These calculated values have been blurred a little, so none is exact

hcp Ti, H_int; approximate r2SCAN; kinetic barrier to long-range diffusion (in all three dimensions) 1.16 eV
LiTaO3, Ti_int carrying total charge +4, rhombohedral; approximate r2SCAN; migration barrier (in all three dimensions) 3.3 eV
TiO2 (I41/amd), F on the O site paired with a O vacancy, q = +3, anatase; approximate r2SCAN (remark: The guest and the vacancy have formal charges of one sign, so they may repel, and be kept together only by the definition; The lowest form's or the saddle's largest moves, in the smaller cell and then in HSE06, add up to over 0.8 Å, so HSE06's value is less sure); migration barrier (in all three dimensions) 1.42 eV
ZnO (P63mc), diffusing P interstitials, q = +5, wurtzite; approximate r2SCAN (remark: r2SCAN's barrier changed by +0.45 eV from the smaller supercell to the larger, so it may not be converged in the cell's size; In r2SCAN another form that isn't compact lies up to 0.2 eV below the one that the barrier counts from); long-range migration barrier (in all three dimensions) 2.96 eV
Y2O3, interstitially diffusing B carrying total charge +3, bixbyite; approximate r2SCAN; migration energy (in all three dimensions) 2.44 eV
BN, 0 state of C substituting N and migrating via a N vacancy, zinc-blende; approximate r2SCAN; diffusion barrier (in all three dimensions) 7.34 eV
monoclinic HfO2, 0 state of Ni_i; approximate r2SCAN; energy barrier for diffusion (excluding formation) (within the (1 0 0) plane) 1.95 eV
TaC, Pd_Ta bound to a nearest-neighbour Ta vacancy, rock-salt; approximate r2SCAN (remark: The lowest form has the vacancy as far from the guest as the definition allows, so they may repel, and be kept together only by the definition); diffusion barrier (in all three dimensions) 4.2 eV
HfSiO4, Mn on interstitial sites [0], zircon-type, unpaired electrons: 3; approximate r2SCAN; activation energy for migration (along [0 0 1]) 0.13 eV
GaN, Ni(i) in the 0 charge state, wurtzite; approximate r2SCAN; long-range migration barrier (within the (0 0 1) plane) 1.43 eV
AlN (P63mc), scandium migration by the vacancy mechanism, wurtzite, on Al's site, paired with a vacancy of Al, charge -3; approximate r2SCAN; migration energy (within the (0 0 1) plane) 2.51 eV
Y3Al5O12 (Ia-3d), interstitial Co carrying total charge 0, garnet, unpaired electrons: 1; approximate r2SCAN; kinetic barrier to long-range diffusion (in all three dimensions) 0.54 eV
4H-SiC, Sn on the Si site paired with a Si vacancy in charge state -2, unpaired electrons: 2; approximate HSE06; migration barrier (within the (0 0 1) plane) 2.97 eV
germanium, interstitial Fe atom carrying total charge +1, unpaired electrons: 3; approximate r2SCAN (remark: The search reached its limit of time before it had tried every likely hop, so a lower path is likelier than usual); migration barrier (in all three dimensions) 0.78 eV
AlAs (F-43m), +2 state of interstitial Ta, zinc-blende, unpaired electrons: 3; approximate r2SCAN (remark: If the spin changes on the way, to 1 unpaired electrons, the barrier in r2SCAN could be as low as 2.27 eV; If the spin changes on the way, to 1 unpaired electrons, the barrier in HSE06 could be as low as 2.34 eV); kinetic barrier to long-range diffusion (in all three dimensions) 2.26 eV
CaF2 (Fm-3m), diffusing In interstitials with charge +3, fluorite-type; approximate HSE06 (remark: r2SCAN's barrier changed by -0.52 eV from the smaller supercell to the larger, so it may not be converged in the cell's size; In r2SCAN a form with the displaced host atom further from the guest, or the host further rearranged, lies up to 0.4 eV below the lowest compact form; The lowest form's or the saddle's largest moves, in the smaller cell and then in HSE06, add up to over 0.8 Å, so HSE06's value is less sure); kinetic barrier to long-range diffusion (in all three dimensions) 2.12 eV